Machine-learning estimates, not calculations

| crystal | space group | system | functional | remark | result |
|---|---|---|---|---|---|
| cubic Sc2O3 | Ia-3 | Y on Sc's site next to Y on Sc's site | surrogate HSE06 hybrid DFT | - | complex binding energy (neutral pair from neutral constituents, isolated defects minus complex) 0.05 eV |
| wurtzite GaN | - | beryllium-lanthanum pair (Be_{Ga}–La_{Ga}) | ML-predicted HSE06 hybrid DFT | shallow levels aren't counted | transition level ε(0/+1) measured from the VBM 0.37 eV |
| hexagonal BN | - | sodium-zirconium pair (Na_{B}–Zr_{B}) | estimated HSE06 hybrid DFT | - | complex binding energy (Na_{B}⁻² + Zr_{B}⁺¹ → (Na_{B}-Zr_{B})⁻¹, isolated defects minus complex) 2.55 eV |
| rutile TiO2 | - | gallium-silicon pair (Ga_{Ti}–Si_{Ti}) | ML-predicted HSE06 hybrid DFT | - | complex binding energy (Ga_{Ti}⁻¹ + Si_{Ti}⁰ → (Ga_{Ti}-Si_{Ti})⁻¹, isolated defects minus complex) 0.08 eV |
| HfO2 | Pca21 | Br migration by the vacancy mechanism, polar orthorhombic, on O's site, paired with a vacancy of O, charge +1 | ML-predicted r2SCAN meta-GGA | - | migration barrier 2.87 eV |
| β-Si3N4 | P63/m | C on Si's site next to Ta on Si's site | ML-HSE06 hybrid DFT | shallow levels aren't counted | transition level ε(−2/−1) measured from the VBM 4.39 eV |
| rhombohedral LaAlO3 | R-3c | Ga on Al's site next to W on La's site | ML-estimated HSE06 hybrid DFT | shallow levels aren't counted | transition level ε(−2/−1) measured from the VBM 4.96 eV |
| zincblende GaSb | F-43m, no. 216 | phosphorus-hydrogen pair (P_{Sb}–H_{i}) | estimated HSE06 hybrid DFT | - | complex binding energy (neutral pair from neutral constituents, isolated defects minus complex) 0.79 eV |
| rocksalt TaC | - | diffusion of the K_{C}-V_{C} complex | surrogate r2SCAN meta-GGA | - | migration barrier 5.18 eV |
| diamond-cubic Ge | - | chlorine-nickel pair (Cl_{i}–Ni_{i}) | ML-HSE06 hybrid DFT | - | complex binding energy (Cl_{i}⁺¹ + Ni_{i}⁰ → (Cl_{i}-Ni_{i})⁺¹, isolated defects minus complex) 0.26 eV |
| bixbyite In2O3 | - | phosphorus-sulfur pair (P_{O}–S_{O}) | ML-estimated HSE06 hybrid DFT | shallow levels aren't counted | transition level ε(+3/+5) measured from the VBM 1.12 eV |
| baddeleyite (ZrO2) | - | chlorine-sodium pair (Cl_{O}–Na_{i}) | ML-estimated HSE06 hybrid DFT | - | complex binding energy (Cl_{O}⁺³ + Na_{i}⁺¹ → (Cl_{O}-Na_{i})⁺⁴, isolated defects minus complex) -0.27 eV |